Estimates from a network trained on simulations for real and hypothetical materials (not calculations):

ML-r²SCAN+rVV10 run on Ge2 I6 Pb1 [P21/m] finished: enthalpy of formation = -0.4 eV per atom
ML-G0W0 with spin-orbit coupling run on Ca1 Cr1 Cu1 Te3 [P21/m] finished: predicted band gap = 0.6 eV
ML-r²SCAN+rVV10 with HSE06 band edges run on Fm-3m niobium nitride (100)/F-43m zinc sulfide (110), fit 2 (remark: this method failed a lab check) finished: n-type Schottky barrier = 1.2 eV
ML-r2SCAN run on Nb1 Rh1 Ta4 [Cmmm] finished: predicted band gap = 0.0 eV
ML-HSE06 run on In2 Mg4 Sb16 Si1 Sn1 [I222] finished: predicted band gap = 0.9 eV
ML-r²SCAN+rVV10 with HSE06 band edges run on Pmc21 InGaN2(100) [wurtzite (11-20)] on F-43m HoAuSn(110) (remark: 4f levels left out) finished: valence band step from the substrate to the film = -1.6 eV
ML-r²SCAN with HSE06 band edges run on O8 Si3 Ti1 [P3221], fluorine incorporated on the oxygen sublattice (remark: further charges may be stable) finished: (0/−) acceptor level above the valence band = 5.6 eV
ML-r2SCAN run on Tl in Ni at 600 K finished: free energy change per solute atom on segregation from the bulk to grain boundaries = -1.0 eV
ML-r2SCAN run on Nb9SiGe2N3 [I4/mmm] finished: direction-averaged coefficient of linear thermal expansion (CLTE) at 300 K = 7 ×10⁻⁶ K⁻¹
ML-r2SCAN run on Ga1 Ni9 Sr2 [Cmmm] finished: ħω_p = 3.1 eV
ML-r2SCAN run on Mg9In2Ga [P-4m2] finished: K_0 = 45 GPa
ML-r2SCAN run on Bi1 Na2 Nb1 O6 [P21/c] finished: predicted band gap = 1.8 eV
ML-r2SCAN run on interface between TaNi2Ga and AlGaN2(000-1) finished: specific interface energy γ_i = 1.5 J/m2
ML-r2SCAN run on amorphous silicon lanthanum tantalum aluminum oxide (Si0.44La0.36Ta0.13Al0.07O1.85) (remark: a learned potential made the glass) finished: ΔE_form = -3.3 eV per atom
ML-r²SCAN+rVV10 run on arsenic [R-3m], Ag as a dilute alloying solute finished: solution enthalpy referenced to the pure solute element = 1.0 eV
ML-r²SCAN+rVV10 with HSE06 band edges run on Im-3m tungsten(100)/R-3c praseodymium aluminate (01-12) (remark: this method failed a lab check; 4f levels left out) finished: n-type Schottky barrier = 2.1 eV
ML-r²SCAN+rVV10 run on Hg2 Sb1 Sr2 [Immm] finished: K_0 = 39 GPa
ML-r²SCAN with HSE06's shift run on amorphous Te-Ge-Sb (16 at.% Ge and 15 at.% Sb, balance Te) (remark: a learned potential made the glass; this method failed a lab check) finished: predicted Tauc bandgap E_g = 0.5 eV
ML-r²SCAN+rVV10 run on monolayer MoSSe (S side down) in contact with nickel(100) finished: work of separation without relaxation = 1.8 J/m2
ML-HSE06 + spin-orbit coupling run on InAs/In0.125Al0.875As on In0.8125Al0.1875P(001) (remark: this method failed a lab check) finished: conduction band step from the first layer to the second layer = 0.9 eV
ML-r²SCAN+rVV10 run on amorphous Te-Si-Se (21 at.% Si and 18 at.% Se, balance Te) (remark: a learned potential made the glass) finished: elastic modulus (E) = 15 GPa
ML-r2SCAN run on In3 Sb1 Te3 [Pmn21], (100) surface finished: surface formation energy = 0.3 J/m2
ML-r2SCAN run on magnesium hydride [P41212] finished: average lattice thermal conductivity κ_L at 300 K without isotope scattering (Boltzmann transport equation, r2SCAN) = 19 W/(m·K)
ML-r²SCAN+rVV10 run on silicon diselenide [P21/c], Se/Si site exchange, charge: 0 finished: energy cost of swapping two nearby atoms = 4.3 eV